Estimated by a model fitted to DFT

3C-silicon carbide, Cl–Cu complex (Cl<sub>i</sub>–Cu<sub>i</sub>) by estimated HSE (remark: shallow levels aren't counted) -> charge-state transition level (2+/0) referenced to the VBM 1.47 eV
θ-Al2O3 (C2/m), Re on Al's site next to Y on Al's site by ML-predicted HSE -> complex binding energy (Re<sub>Al</sub>[-] + Y<sub>Al</sub>[0] -> (Re<sub>Al</sub>-Y<sub>Al</sub>)[-], isolated defects minus complex) 0.26 eV
wurtzite AlN (P63mc), In on Al's site next to interstitial O by estimated HSE (remark: shallow levels aren't counted) -> charge-state transition level (+/0) referenced to the VBM 0.48 eV
orthorhombic hafnium dioxide (HfO<sub>2</sub>) (#29), Br–Nb complex (Br<sub>O</sub>–Nb<sub>Hf</sub>) by surrogate HSE -> complex binding energy (Br<sub>O</sub>[+] + Nb<sub>Hf</sub>[0] -> (Br<sub>O</sub>-Nb<sub>Hf</sub>)[+], isolated defects minus complex) 0.39 eV
m-zirconium oxide, Ga–Si complex (Ga<sub>Zr</sub>–Si<sub>O</sub>) by estimated HSE (remark: shallow levels aren't counted) -> charge-state transition level (3+/+) under the CBM 2.12 eV
InGaAs2 (P-4m2), Ru migration by the interstitial mechanism, ordered zinc-blende, charge +2 by surrogate r²SCAN -> migration barrier 0.88 eV
rutile stannic oxide (#136), interstitial Ta diffusion, charge state +1 by surrogate HSE -> migration barrier 1.55 eV
TiSi2 (Fddd), Sn migration by the vacancy mechanism, C54, on Si's site, paired with a vacancy of Si by surrogate r²SCAN -> migration barrier 1.1 eV
rutile GeO2 (P42/mnm), Li on Ge's site next to P on O's site by ML-predicted HSE -> complex binding energy (Li<sub>Ge</sub>[-] + P<sub>O</sub>[+] -> (Li<sub>Ge</sub>-P<sub>O</sub>)[0], isolated defects minus complex) 4.44 eV
gallium(III) nitride (GaN), Fe–Li complex (Fe<sub>i</sub>–Li<sub>i</sub>) by ML-estimated HSE (remark: shallow levels aren't counted) -> charge-state transition level (2+/+) referenced to the VBM 2.14 eV
elemental silver (Ag), interstitial F diffusion by ML-predicted r²SCAN -> migration barrier 0.32 eV
wurtzite ZnO (P63mc), C on O's site next to Ga on Zn's site by ML-estimated HSE -> complex binding energy (C<sub>O</sub>[0] + Ga<sub>Zn</sub>[+] -> (C<sub>O</sub>-Ga<sub>Zn</sub>)[+], isolated defects minus complex) 0.18 eV
diamond cubic Si (Fd-3m), P on Si's site next to interstitial Si by ML-predicted HSE -> complex binding energy (P<sub>Si</sub>[+] + Si<sub>i</sub>[-] -> (P<sub>Si</sub>-Si<sub>i</sub>)[0], isolated defects minus complex) 1.2 eV
orthorhombic disilicon dinitride oxide (Si<sub>2</sub>N<sub>2</sub>O) (#36), Sn–F complex (Sn<sub>Si</sub>–F<sub>i</sub>) by ML-predicted HSE (remark: shallow levels aren't counted) -> charge-state transition level (0/-) under the CBM 5.56 eV
indium(III) phosphide (InP), Ag–H complex (Ag<sub>In</sub>–H<sub>i</sub>) by ML-predicted HSE -> complex binding energy (Ag<sub>In</sub>[2-] + H<sub>i</sub>[+] -> (Ag<sub>In</sub>-H<sub>i</sub>)[-], isolated defects minus complex) 1.33 eV
hexagonal La2O3 (P-3m1), Cl on O's site next to Cu on La's site by ML-estimated HSE -> complex binding energy (Cl<sub>O</sub>[+] + Cu<sub>La</sub>[-] -> (Cl<sub>O</sub>-Cu<sub>La</sub>)[0], isolated defects minus complex) 1.53 eV
zinc-blende SiGe, P–Se complex (P<sub>Si</sub>–Se<sub>Si</sub>), compositionally ordered alloy by ML-estimated HSE (remark: shallow levels aren't counted) -> charge-state transition level (+/0) referenced to the VBM 1.02 eV
h-boron nitride, Be–Ge complex (Be<sub>B</sub>–Ge<sub>B</sub>) by ML-HSE -> complex binding energy (Be<sub>B</sub>[-] + Ge<sub>B</sub>[-] -> (Be<sub>B</sub>-Ge<sub>B</sub>)[2-], isolated defects minus complex) -0.38 eV
wurtzite BeO (P63mc), N on O's site next to interstitial Cr by estimated HSE -> complex binding energy (neutral defects, isolated defects minus complex) 4.83 eV
diamond-cubic Ge (Fd-3m), S on Ge's site next to interstitial N by ML-HSE (remark: shallow levels aren't counted) -> charge-state transition level (+/0) referenced to the VBM 0.54 eV
cubic Y2O3 (Ia-3), Ca on Y's site next to S on O's site by ML-HSE -> complex binding energy (E<sub>F</sub> at midgap, isolated defects minus complex) 0.29 eV
2H-molybdenum(IV) sulfide (#194), Sn–Cu complex (Sn<sub>Mo</sub>–Cu<sub>i</sub>) by ML-predicted HSE (remark: shallow levels aren't counted) -> charge-state transition level (0/-) referenced to the VBM 0.2 eV
molybdenum (Mo), vacancy-assisted diffusion of substitutional Y on Mo sites by surrogate r²SCAN -> migration barrier 1.59 eV
diamond (carbon), Al–K complex (Al<sub>C</sub>–K<sub>C</sub>) by surrogate HSE -> complex binding energy (neutral defects, isolated defects minus complex) 5.53 eV